crystal	symmetry	case	functional	remark	result
tetragonal thallium copper titanium sulfide (Tl2Cu2TiS4)	P42/mcm	Pd interstitial (Pd_i)	an ML model of the study of a defect (r2SCAN, against HSE06's band edges)	further charges may be stable	energy of formation of the defect with the Fermi energy at the gap centre, in the growth limit that favours it 1.13 eV
triclinic RbHIF7	P-1	native F interstitial (F_i)	ML-r2SCAN with HSE06 band edges	further charges may be stable	(0/−1) charge transition level above the VBM 2.42 eV
LaPt2 contact to diamond(110)	-	-	ML-r2SCAN with HSE06 band edges	this method failed a lab check	n-SBH 4.01 eV
monoclinic thallium copper sulfide (TlCuS2)	P21/c	-	ML-GW (G0W0@r2SCAN)	-	estimated E_g 0.40 eV
amorphous Hf86Ba10Bi4 oxynitride with 44% N	-	-	ML-r2SCAN+rVV10	a learned potential made the glass	mass density (ρ) 9.31 g/cm3
MgO(100) deposited on GdTaO4(001)	-	-	ML-r2SCAN+rVV10 with HSE06 band edges	4f levels left out	valence band discontinuity ΔE_v (positive if higher in the film) 1.08 eV
amorphous Co40Si21B14N25 (at.%)	-	-	ML-DFT-r2SCAN	a learned potential made the glass; the modulus is about 15% above a fully relaxed glass's	Young's modulus 170 GPa
amorphous (SiO2)0.412(BaO)0.412(Al2O3)0.176	-	-	ML-r2SCAN+rVV10	a learned potential made the glass	formation energy E_f -3.22 eV/atom
Ir2P(111) on a MgSi(10-10) [P63/mmc] substrate	-	-	ML-r2SCAN+rVV10	this method failed a lab check	work of separation 3.06 J m⁻²
PdMgZrTe3	P21/m	-	ML-DFT-HSE06	-	estimated E_g 0.00 eV
amorphous Ge13Sb23Se64 (at.%)	-	-	ML-r2SCAN+rVV10	a learned potential made the glass	formation energy E_f -0.19 eV/atom
orthorhombic zirconium thallium indium oxide (Zr3Tl7InO16)	Cmmm	O-site vacancy (V_O)	ML-r2SCAN with HSE06 band edges	further charges may be stable	(0/−1) charge transition level above the VBM 1.25 eV
hexagonal strontium aluminum oxide (SrAl12O19)	P63/mmc	neutral Al-site vacancy (V_Al), aluminum-rich environment	ML-DFT-r2SCAN	-	defect formation enthalpy ΔH_f 11.71 eV
In9Sb5O5	P4/n	-	ML-r2SCAN+rVV10	-	estimated E_g 0.00 eV
film of Sb(0001) on MgB-terminated MgB2(10−14) (aluminium diboride type)	-	-	ML-r2SCAN+rVV10	this method failed a lab check	work of separation 0.95 J m⁻²
Rb2NaMoBr6	Fm-3m	-	ML-r2SCAN+U+rVV10	-	bulk elastic modulus 22.6 GPa
β-Al1.25In0.5Ga0.25O3/β-(AlxGa1−x)2O3 (x = 0.625) heterojunction on β-Al0.5Ga1.5O3(001)	-	-	an ML model of a dielectric-dependent hybrid+SOC	this method failed a lab check	valence band discontinuity ΔE_v (positive if higher in the first layer) 0.20 eV
monoclinic zinc iron copper fluoride (ZnFe2CuF11)	Pm	-	ML-r2SCAN+U	without LO-TO splitting	highest phonon wavenumber at q = 0 (without LO–TO splitting) 633 cm^-1
rhombohedral magnesium manganese sulfide (MgMn2S3)	R32	-	ML-r2SCAN+rVV10	-	bulk elastic modulus 74 GPa
rhombohedral manganese rhenium fluoride (MnReF6)	R-3	-	ML-DFT-r2SCAN	-	bulk elastic modulus 21.3 GPa
monoclinic Cu3Ni4PbV16O48	C2	-	ML-DFT-HSE06	-	estimated E_g 2.52 eV
amorphous (Ta2O5)0.399(PbO)0.601	-	-	ML-r2SCAN+rVV10	a learned potential made the glass	mass density (ρ) 8.05 g/cm3
trigonal SrCa(SO4)2	P-3m1	(10-12) facet	ML-r2SCAN+rVV10	-	ionization potential 7.14 eV
MgS0.4375Se0.5Te0.0625/InxGa1−xAs (x = 0.75) heterojunction on InP(110)	-	-	ML-HSE06+SOC	this method failed a lab check	conduction band discontinuity ΔE_c (positive if higher in the second layer) -1.10 eV
Tl2AsSe	P21/m	-	ML-r2SCAN+rVV10	-	estimated E_g 0.00 eV
yttrium sesquioxide	Pnma	substitutional Mn on the Y site, in the growth that favours it most	ML-r2SCAN with HSE06 band edges	further charges may be stable	formation energy (E_F = E_g/2) 1.42 eV
tetragonal Sc-Mg-Cu compound Sc2MgCu	P4/mmm	-	ML-DFT-r2SCAN	-	formation energy -0.13 eV/atom
triclinic cesium thallium bismuth sulfide (Cs2TlBiS3)	P-1	-	ML-r2SCAN+rVV10	-	bulk elastic modulus 14.0 GPa
rhombohedral LiAg2GaAl2O6	R-3m	(01-18) facet	ML-DFT-r2SCAN	-	ionization potential 5.22 eV
amorphous Al41W31Si25Ti3 oxide	-	-	ML-r2SCAN+rVV10	a learned potential made the glass	Young's modulus 60 GPa
amorphous Zn46Ge25W23Si6 oxide	-	-	ML-r2SCAN+rVV10	a learned potential made the glass	mass density (ρ) 5.31 g/cm3
tetragonal radium tungsten sulfide (RaWS4)	I41/acd	-	an ML model of an optimally tuned hybrid with spin-orbit coupling	-	estimated E_g 3.38 eV